Estimates for ideal, clean interfaces

Cc Cu2GeSe3(010) on Fm-3m NaCl(110) by estimated r²SCAN+rVV10 -> work of separation 0.5 J/m²
Li(111) covered by FeNi3(111) by estimated r²SCAN+rVV10 -> work of separation 2.27 J/m²
V3B2(201) covered by Ni(100) by estimated r²SCAN+rVV10 -> work of separation 5.09 J/m²
tetragonal HfO2(100) covered by BaSnO3(110) by estimated r²SCAN+rVV10 -> work of separation 2.04 J/m²
LiBr(110) covered by Sr3V2O8(01-12) by estimated r²SCAN+rVV10 -> work of separation 0.88 J/m²
CaSe(100) covered by YPt3(110) by estimated r²SCAN+rVV10 (remark: this method failed a lab check: work of separation) -> work of separation 1.56 J/m²
ZnV2O6(201) covered by NbPd3(101) by estimated r²SCAN+rVV10 (remark: this method failed a lab check: work of separation) -> work of separation 3.09 J/m²
NbPd3(112) covered by ScNi2(111) by estimated r²SCAN+rVV10 -> work of separation 4.22 J/m²
Ho(10-11) covered by TiN(100) by estimated r²SCAN+rVV10 -> work of separation 2.21 J/m²
ZnGa2S4(100) covered by β-W(110) by estimated r²SCAN+rVV10 (remark: this method failed a lab check: work of separation) -> work of separation 2.23 J/m²
N-terminated ε-Fe2N-type Ta2N(−12−11)–Hf(0001) interface by estimated r²SCAN+rVV10 (remark: this method has passed no lab check, and failed one on pairs that react) -> work of separation 4.89 J/m²
YCuS2(001) covered by NaLuS2(0001) by estimated r²SCAN+rVV10 -> work of separation 0.66 J/m²